Surrogate-model predictions

ferroelectric orthorhombic HfO2, first-neighbour pair formed by an extra O atom between lattice sites and the W-on-Hf substitution by ML-predicted HSE06 (remark: shallow levels aren't counted) => distance of the +2/0 level below the conduction band 4.27 eV